These calculated values have been blurred a little, so none is exact.

As for a Σ17(410) grain boundary in W with F in hole 2 and S in hole 3 and O for its roomy atom, the per-defect segregation energy with approximate r2SCAN comes out at -3.33 eV.
System: a Σ = 19 (331) copper grain boundary, modeled in a supercell 2 times the base cell, with a substitutional phosphorus solute on the expanded site; functional: approximate r2SCAN; per-defect segregation energy: 0.1 eV.
What does approximate r2SCAN give for the per-defect segregation energy of a Σ5 twist (100) grain boundary in Cu with S in hole 2 and S in hole 3 and C for its roomy atom and its tight atom taken out? about -0.1 eV.
Method: approximate r2SCAN; property: per-defect segregation energy; structure: a Σ3(112) grain boundary in Mo with O in hole 2 and O for its tight atom, in a 2-fold cell; value: -1.6 eV.
Using approximate LDA (Quantum ESPRESSO, on a learned potential's structure), we find that the per-defect segregation energy for the C-doped Mo Σ3(112) grain boundary (interstitial site 1) is -1.65 eV.
The value we adopt for the approximate r2SCAN (Ansatz, relaxing) per-defect segregation energy of the Ir Σ7(111) twist grain boundary with Cl substituted at the loose site is -1.75 eV.
The short answer is that the approximate r2SCAN (VASP, on a learned potential's structure, cutoff ev: 450, mesh ang: 32, semicore: True) per-defect segregation energy for the Rh Σ19(331) grain boundary co-doped with S in interstitial position 1 and N on the roomy Rh site is -0.87 eV.
For a system consisting of the Σ11(113) molybdenum grain boundary co-doped with carbon and sulfur at interstitial positions 1 and 3 respectively and with the host atom removed from its largest-volume site, the approximate r2SCAN per-defect segregation energy is -1.20 eV.
For the C-doped Ru (10-11) GB (interstitial site 2), the approximate LDA (VASP, on a learned potential's structure, mesh ang: 32) per-defect segregation energy is about -1.01 eV.
Result for a Σ5(210) grain boundary in copper with one sulfur atom in interstitial position 1 and another replacing the host atom at the large-volume site, approximate HSE06 (Ansatz, on a learned potential's structure, coarse mesh) level, per-defect segregation energy: -1.31 eV.
Approximate r2SCAN (VASP, on a learned potential's structure, cutoff ev: 450, mesh ang: 32) predicts the per-defect segregation energy for a Σ9(221) boundary in iridium with oxygen segregated to interstitial site 1 to be -0.58 eV.
In the case of a (10-13) grain boundary in Ru with C in hole 1 and C for its tight atom, the per-defect segregation energy from approximate r2SCAN (Ansatz, relaxing) is about -0.01 eV.
The short answer is that the approximate r2SCAN (Ansatz, relaxing) per-defect segregation energy for the Cu Σ17(410) GB with O interstitials at both site 1 and site 2 is -1.49 eV.
What does approximate r2SCAN (Ansatz, relaxing) give for the per-defect segregation energy of the Cu Σ9(221) GB with two C interstitials (sites 1 and 2) and one substitutional C atom (large-volume site)? -1.25 eV.
The approximate r2SCAN (Ansatz, on a learned potential's structure, grain ang: 15, mesh ang: 45, relaxed ang: 10) number for the per-defect segregation energy of a Σ13(320) boundary in rhodium with sulfur occupying interstice 1 and with silicon and phosphorus replacing the host atoms at the loose and tight sites respectively is -1.37 eV.
Entry for the Σ3(112) GB in W with interstitial C at site 1 in a 2× supercell: approximate r2SCAN per-defect segregation energy = about -1.75 eV.
